Properties predicted by machine learning for real and hypothetical materials

Sm2O2(CN2) in P-3m1, Sm vacancy hopping, ion charge: 3, path: the easiest / ML-r2SCAN on a learned potential's paths / migration barrier E_m 2.8 eV
Dy3FFe2O9 in P-3m1 / ML-r2SCAN+U (remark: 4f levels left out) / estimated band gap 0.1 eV
silicon lanthanum oxynitride glass (Si0.7La0.3O1.392N0.306) / ML-r2SCAN+rVV10 (remark: a learned potential made the glass) / E-modulus 88 GPa
amorphous Ga89Sr11 oxynitride with 36% N / an ML model of a learned potential / mass density 4.4 g/cc
Pt-Ag-Sn compound Pt2AgSn4 in R-3m / ML-r2SCAN / plasma frequency 5.7 eV
HgZnSe2 in Ibam / ML-r2SCAN / formation energy per atom -0.5 eV atom⁻¹
lithium scandium oxide Li4Sc2O5 in Cmmm / ML-r2SCAN / K_0 118 GPa
sodium lanthanum gallium sulfide NaLaGa4S8 in Fddd, Si_Ga defect / ML-HSE06 (remark: further charges may be stable) / E(+/0) - E_VBM 3.1 eV
AlxGa1−xAs (x = 0.375)–In0.125Ga0.875As0.875Sb0.125 heterointerface grown on InP(001) / ML-HSE06+SOC (remark: this method failed a lab check) / valence-band offset (Al0.375Ga0.625As minus In0.125Ga0.875As0.875Sb0.125) -0.2 eV
Mg-Pt-Cu compound MgPtCu in Ama2 / ML-r2SCAN / estimated band gap 0.0 eV
BaSm2GeO5 in P4/mbm, K_Ba defect / ML-r2SCAN with HSE06 band edges (remark: further charges may be stable; 4f levels left out) / E(0/−) - E_VBM 0.5 eV
cadmium vanadium oxide CdV2O6 in C2/m, (100) surface plane, from the bulk band edges / ML-r2SCAN / ionization energy 7.8 eV
mercury palladium lead selenide Hg2Pd2PbSe7 in Cm / ML-r2SCAN+rVV10 / formation energy per atom -0.3 eV atom⁻¹
Fr3I2Br3F4 in Pnma / ML-r2SCAN and r2SCAN+rVV10 / optical permittivity ε_opt 3.1
lanthanum titanium oxide La2Ti3O9 in P63/m / ML-r2SCAN / mean linear CTE at 300 K 5 10⁻⁶/K
Se0.78Ge0.11In0.11 glass / ML-r2SCAN+rVV10 (remark: a learned potential made the glass) / mass density 4.6 g/cc
amorphous Sc42Al37Si21 oxide / ML-r2SCAN (remark: a learned potential made the glass) / estimated band gap (tail states included) 4.2 eV
Fe(110)–LaOBr(001) (matlockite type) interface / ML-r2SCAN+rVV10 (remark: this method failed a lab check) / ideal work of separation (W_sep) 0.6 J/m2
4H-SiC–Sc0.6Si0.4O1.46N0.16 interface / ML-r2SCAN with hybrid band edges (remark: a learned potential made the glass; this method failed a lab check) / conduction band offset (Sc0.6Si0.4O1.46N0.16 minus 4H-SiC) 1.4 eV
RbAc(CO3)2 in C2/c / ML-r2SCAN / hole effective mass m_p* 4 m0
Sc-Mg-Ag compound Sc4Mg3Ag3 in Amm2 / ML-r2SCAN / plasma frequency 2.9 eV
Sc(0001)–BaO-ended BaZrO3(001) (cubic perovskite type) interface / ML-r2SCAN+rVV10 with HSE06 band edges / electron barrier height 0.3 eV
Ru-Cu-Zn compound RuCuZn in P4/nmm, (101) surface plane / ML-LDA / workfunction 4.9 eV
zinc manganese gallium sulfide ZnMnGa4S8 in C2, (100) surface plane / ML-r2SCAN+rVV10 / surface formation energy 0.8 J/m2